# A fitted model's guesses for possibly hypothetical materials (not simulated directly)

crystal  space group  case  theory  surface energy σ [J/m^2]
Y13S2  P-1  (001) surface  ML-r2SCAN  0.98